Q: What does an ML model of a dielectric-dependent hybrid+SOC give for AgTa0.75Nb0.25O3/BaHf0.25Ge0.75O3 on LSAT(001) (remark: this method failed a lab check)?
A: The conduction band offset ΔE<sub>c</sub> (positive if lower in AgTa<sub>0.75</sub>Nb<sub>0.25</sub>O<sub>3</sub>) is 0.38 eV.

Q: What does ML-r2SCAN meta-GGA give for the calcium yttrium scandium selenide CaYSc<sub>2</sub>Se<sub>4</sub> (P2/m)?
A: The intraband plasma frequency is 4.41 eV.

Task: estimate the ML-r2SCAN+rVV10 result for NbOI<sub>2</sub>Cl (C2).
Answer: electron effective mass 3.8 mₑ

Q: What does an ML model of a learned potential give for amorphous La34Sr34Si32 oxide?
A: The density is 4.63 g/cm3.

Q: What does ML-RPBE give for a (01-14) slab of Sb<sub>3</sub>Se<sub>2</sub>S (P-3m1)?
A: The OH adsorption energy (RPBE) is 0.39 eV.

Task: estimate the ML-r2SCAN meta-GGA result for In<sub>15.9</sub>Si<sub>15.2</sub>P<sub>4.2</sub>O<sub>64.7</sub> glass (remark: a learned potential made the glass).
Answer: DC dielectric constant 8.4

Task: estimate the ML-r2SCAN+rVV10 result for the W-terminated WC (0001)/Ta (110) interface (remark: this method failed a lab check).
Answer: ideal work of separation 5.60 J/m²

Task: estimate the ML-HSE06+SOC result for GaAs/In0.125Ga0.875As0.6875Sb0.3125 on In0.375Al0.625As(001) (remark: this method failed a lab check).
Answer: valence band offset ΔE<sub>v</sub> (positive if lower in In<sub>0.125</sub>Ga<sub>0.875</sub>As<sub>0.6875</sub>Sb<sub>0.3125</sub>) -0.21 eV

Task: estimate the ML-r2SCAN meta-GGA result for intermetallic Sr<sub>3</sub>Rh<sub>7</sub>Zn<sub>2</sub> (C222).
Answer: intraband plasma frequency 2.84 eV

Q: What does ML-r2SCAN+rVV10 with HSE06 band edges give for the Zn<sub>Ga</sub> defect in gallium aluminum antimonide GaAl<sub>2</sub>Sb<sub>3</sub> (Cc) (remark: further charges may be stable)?
A: The (-/0) thermodynamic transition level above the valence band edge is 0.00 eV.

Q: What does ML-r2SCAN+rVV10 give for Ba2Sr2SiTe2 (I212121)?
A: The modulus of elasticity in shear is 18.9 GPa.

Task: estimate the ML-r2SCAN meta-GGA result for Pt4Ga3Ge (Im-3m).
Answer: modulus of elasticity in shear 25.3 GPa

Q: What does ML-r2SCAN meta-GGA give for the radium uranium arsenide RaUAs<sub>2</sub> (R-3m)?
A: The estimated bandgap is 0.00 eV.

Task: estimate the ML-r2SCAN meta-GGA result for TbPtIn5 (P4mm).
Answer: bulk modulus K 75 GPa

Task: estimate the ML-r2SCAN meta-GGA result for a (0001) slab of Zr<sub>5</sub>CSi<sub>3</sub> (P6<sub>3</sub>/mcm).
Answer: electron work function 3.13 eV

Q: What does an ML model of a dielectric-dependent hybrid+SOC give for BaZr0.25Ge0.75O3/La0.5Bi0.5ScO3 on K0.5Na0.5Ta0.25Nb0.75O3(001) (remark: this method failed a lab check)?
A: The valence band offset ΔE<sub>v</sub> (positive if lower in La<sub>0.5</sub>Bi<sub>0.5</sub>ScO<sub>3</sub>) is -1.18 eV.

Q: What does ML-HSE06 hybrid DFT give for the Ga<sub>Sc</sub> defect in scandium gallium oxide Sc<sub>2</sub>GaO<sub>4</sub> (P2<sub>1</sub>/c) (remark: further charges may be stable)?
A: The (0/+) thermodynamic transition level above the valence band edge is 0.76 eV.

Task: estimate the ML model of a dielectric-dependent hybrid+SOC result for the KSb<sub>0.5</sub>Nb<sub>0.5</sub>O<sub>3</sub>/LaSc<sub>0.25</sub>Al<sub>0.75</sub>O<sub>3</sub> heterojunction (substrate: NdGaO<sub>3</sub>(001)) (remark: this method failed a lab check).
Answer: valence band offset ΔE<sub>v</sub> (positive if lower in LaAl<sub>0.75</sub>Sc<sub>0.25</sub>O<sub>3</sub>) -0.51 eV

Task: estimate the ML-r2SCAN+rVV10 with HSE06 band edges result for the N<sub>Se</sub> defect in silver cadmium gallium selenide AgCd<sub>2</sub>GaSe<sub>4</sub> (I-42m) (in the growth limit that most favours this defect) (remark: further charges may be stable).
Answer: defect formation energy at mid-gap 3.33 eV

Task: estimate the ML-r2SCAN meta-GGA result for intermetallic ScPt<sub>5</sub>Sr (R3m).
Answer: estimated bandgap 0.00 eV

Q: What does ML-DFT (PBEsol) give for intermetallic Sc<sub>3</sub>Au<sub>2</sub>In (P4/mmm)?
A: The bulk modulus K is 99 GPa.

Q: What does ML-r2SCAN meta-GGA give for CaBrO2N (I4/mcm)?
A: The estimated bandgap is 2.49 eV.

Task: estimate the ML-r2SCAN meta-GGA result for S dissolved in Cu at 500 K.
Answer: free energy of solute segregation to grain boundaries -1.00 eV

Q: What does ML-r2SCAN meta-GGA give for intermetallic RbAg<sub>4</sub> (I4/mmm)?
A: The estimated bandgap is 0.00 eV.